AlSb/Al0.125Ga0.875Sb on InP(001) was studied in ML-HSE06+SOC, where its estimated energy gap of the first layer equals 1.1 eV. Within ML-HSE06+SOC, the In0.6875Al0.3125As0.625P0.375/In0.875Al0.125As0.0625P0.9375 heterojunction, coherently strained to (001)-oriented InP is found to have an estimated energy gap of the first layer of 1.4 eV. Within ML-HSE06+SOC, the In0.375Al0.4375Ga0.1875As/In0.4375Al0.5Ga0.0625As0.375P0.625 heterojunction, coherently strained to (001)-oriented InP is found to have an estimated energy gap of the first layer of 1.3 eV. Within ML-HSE06+SOC, the In0.375Al0.375Ga0.25As/Hg0.3125Mg0.6875S heterojunction, coherently strained to (001)-oriented InP is found to have an estimated energy gap of the first layer of 1.2 eV. Within ML-HSE06+SOC, Hg0.25Mg0.75S0.6875Te0.3125/InAs0.5625Sb0.4375 on GaAs(110) is found to have an estimated energy gap of the first layer of 1.7 eV. Within ML-HSE06+SOC, the In0.75Al0.25P/MgS0.8125Se0.1875 heterojunction, coherently strained to (110)-oriented GaAs is found to have an estimated energy gap of the first layer of 1.9 eV. the Zn0.25Mg0.75S0.625Te0.375/InAs0.75Sb0.25 heterojunction, coherently strained to (001)-oriented InP was studied in ML-HSE06+SOC, where its estimated energy gap of the first layer equals 2.6 eV. InAs0.6875P0.3125/Al0.375Ga0.625Sb on AlSb(001) was studied in ML-HSE06+SOC, where its estimated energy gap of the first layer equals 0.35 eV. Within ML-HSE06+SOC, the Zn0.25Mg0.75S/In0.6875Al0.3125P heterojunction, coherently strained to (001)-oriented In0.125Ga0.875As is found to have an estimated energy gap of the first layer of 3.9 eV. Within ML-HSE06+SOC, the Si/Ge0.9375Sn0.0625 heterojunction, coherently strained to (110)-oriented Si is found to have an estimated energy gap of the first layer of 1.1 eV. the GaSb/In0.6875Al0.3125As0.75Sb0.25 heterojunction, coherently strained to (001)-oriented InP0.5625Sb0.4375 was studied in ML-HSE06+SOC, where its estimated energy gap of the first layer equals 0.49 eV. the In0.875Ga0.125As/In0.5625Al0.125Ga0.3125P heterojunction, coherently strained to (001)-oriented InP was studied in ML-HSE06+SOC, where its estimated energy gap of the first layer equals 0.37 eV.